| Compound | Theory | Result |
|---|---|---|
| GaAs$_{0.1875}$Sb$_{0.8125}$/InAs$_{0.625}$P$_{0.375}$ interface, (001) orientation, at the in-plane lattice constant of InP | ML-HSE06+SOC | estimated band gap of InAs$_{0.625}$P$_{0.375}$ 0.70 eV |
| Ge/In$_{0.3125}$Ga$_{0.6875}$As$_{0.625}$P$_{0.375}$ interface, (001) orientation, at the in-plane lattice constant of Si$_{0.1875}$Ge$_{0.8125}$ | ML-HSE06+SOC | estimated band gap of In$_{0.3125}$Ga$_{0.6875}$As$_{0.625}$P$_{0.375}$ 1.27 eV |
| GaAs0.0625Sb0.9375/GaSb on GaAs(110) | ML-HSE06+SOC | estimated band gap of GaSb 0.447 eV |
| Mg$_{0.375}$Zn$_{0.625}$O/CdO interface, (0001) orientation, at the in-plane lattice constant of In$_{0.3125}$Ga$_{0.6875}$N | ML-HSE06+SOC | estimated band gap of CdO 0.85 eV |
| Hg$_{0.25}$Zn$_{0.75}$Se$_{0.9375}$Te$_{0.0625}$/In$_{0.3125}$Ga$_{0.6875}$As$_{0.8125}$P$_{0.1875}$ interface, (110) orientation, at the in-plane lattice constant of GaAs | ML-HSE06+SOC | estimated band gap of In$_{0.3125}$Ga$_{0.6875}$As$_{0.8125}$P$_{0.1875}$ 1.11 eV |
| In$_{0.25}$Al$_{0.75}$N/Al$_{0.125}$Ga$_{0.875}$N interface, (0001) orientation, at the in-plane lattice constant of GaN | ML-HSE06+SOC | estimated band gap of Al$_{0.125}$Ga$_{0.875}$N 3.50 eV |
| Al$_{0.875}$Ga$_{0.125}$N/In$_{0.0625}$Ga$_{0.9375}$N interface, (10$\bar{1}$0) orientation, at the in-plane lattice constant of GaN | ML-HSE06+SOC | estimated band gap of In$_{0.0625}$Ga$_{0.9375}$N 3.05 eV |
| Zn$_{0.375}$Cd$_{0.625}$S$_{0.5625}$Se$_{0.4375}$/In$_{0.8125}$Ga$_{0.1875}$As$_{0.3125}$P$_{0.6875}$ interface, (110) orientation, at the in-plane lattice constant of Ge | ML-HSE06+SOC | estimated band gap of In$_{0.8125}$Ga$_{0.1875}$As$_{0.3125}$P$_{0.6875}$ 1.18 eV |
| In$_{0.3125}$Ga$_{0.6875}$As$_{0.75}$Sb$_{0.25}$/Al$_{0.625}$Ga$_{0.375}$As$_{0.5}$Sb$_{0.5}$ interface, (001) orientation, at the in-plane lattice constant of InP | ML-HSE06+SOC | estimated band gap of Al$_{0.625}$Ga$_{0.375}$As$_{0.5}$Sb$_{0.5}$ 1.55 eV |
| AlAs0.875Sb0.125/In0.1875Al0.75Ga0.0625As0.5625P0.4375 on InP(001) | ML-HSE06+SOC | estimated band gap of In$_{0.1875}$Al$_{0.75}$Ga$_{0.0625}$As$_{0.5625}$P$_{0.4375}$ 1.64 eV |
| Zn$_{0.5}$Cd$_{0.5}$S/In$_{0.0625}$Ga$_{0.9375}$As$_{0.875}$P$_{0.125}$ interface, (001) orientation, at the in-plane lattice constant of AlAs | ML-HSE06+SOC | estimated band gap of In$_{0.0625}$Ga$_{0.9375}$As$_{0.875}$P$_{0.125}$ 1.30 eV |
| CdS$_{0.25}$Te$_{0.75}$/Zn$_{0.1875}$Cd$_{0.25}$Mg$_{0.5625}$Te interface, (110) orientation, at the in-plane lattice constant of CdTe | ML-HSE06+SOC | estimated band gap of Zn$_{0.1875}$Cd$_{0.25}$Mg$_{0.5625}$Te 2.08 eV |
| In$_{0.9375}$Sn$_{0.0625}$/Si$_{0.875}$Ge$_{0.125}$ interface, (110) orientation, at the in-plane lattice constant of Si$_{0.75}$Ge$_{0.25}$ | ML-HSE06+SOC | estimated band gap of Si$_{0.875}$Ge$_{0.125}$ 1.02 eV |
| In$_{0.5}$Al$_{0.5}$As/Al$_{0.6875}$Ga$_{0.3125}$Sb interface, (001) orientation, at the in-plane lattice constant of InP | ML-HSE06+SOC | estimated band gap of Al$_{0.6875}$Ga$_{0.3125}$Sb 0.97 eV |
| In$_{0.125}$Ga$_{0.875}$Sb/In$_{0.3125}$Al$_{0.25}$Ga$_{0.4375}$As interface, (110) orientation, at the in-plane lattice constant of GaSb | ML-HSE06+SOC | estimated band gap of In$_{0.3125}$Al$_{0.25}$Ga$_{0.4375}$As 0.386 eV |
| In$_{0.1875}$Ga$_{0.8125}$P/Al$_{0.625}$Ga$_{0.375}$As interface, (001) orientation, at the in-plane lattice constant of InP | ML-HSE06+SOC | estimated band gap of Al$_{0.625}$Ga$_{0.375}$As 1.53 eV |
| In0.875Al0.125P/Al0.25Ga0.75As0.625Sb0.375 on In0.375Al0.625As(001) | ML-HSE06+SOC | estimated band gap of Al$_{0.25}$Ga$_{0.75}$As$_{0.625}$Sb$_{0.375}$ 1.11 eV |
| GaAs$_{0.1875}$Sb$_{0.8125}$/Al$_{0.1875}$Ga$_{0.8125}$As$_{0.5}$P$_{0.375}$Sb$_{0.125}$ interface, (110) orientation, at the in-plane lattice constant of GaSb | ML-HSE06+SOC | estimated band gap of Al$_{0.1875}$Ga$_{0.8125}$As$_{0.5}$P$_{0.375}$Sb$_{0.125}$ 0.335 eV |
| MgS/Al0.625Ga0.375As on InP(001) | ML-HSE06+SOC | estimated band gap of Al$_{0.625}$Ga$_{0.375}$As 1.58 eV |
| In0.875Al0.125As/In0.3125Al0.6875As0.9375Sb0.0625 on In0.875Al0.125As(001) | ML-HSE06+SOC | estimated band gap of In$_{0.3125}$Al$_{0.6875}$As$_{0.9375}$Sb$_{0.0625}$ 1.26 eV |
| In0.125Al0.875N/Cd0.1875Zn0.8125O on In0.3125Ga0.6875N(0001) | ML-HSE06+SOC | estimated band gap of Cd$_{0.1875}$Zn$_{0.8125}$O 2.02 eV |
| Si/Si0.59375Ge0.3125Sn0.09375 on Si0.75Ge0.25(001) | ML-HSE06+SOC | estimated band gap of Si$_{0.59375}$Ge$_{0.3125}$Sn$_{0.09375}$ 0.66 eV |
| In$_{0.3125}$Ga$_{0.6875}$As$_{0.3125}$Sb$_{0.6875}$/InAs$_{0.8125}$P$_{0.1875}$ interface, (001) orientation, at the in-plane lattice constant of InAs | ML-HSE06+SOC | estimated band gap of InAs$_{0.8125}$P$_{0.1875}$ 0.440 eV |
| Zn0.9375Mg0.0625S0.1875Se0.8125/AlP0.625Sb0.375 on GaAs(110) | ML-HSE06+SOC | estimated band gap of AlP$_{0.625}$Sb$_{0.375}$ 1.24 eV |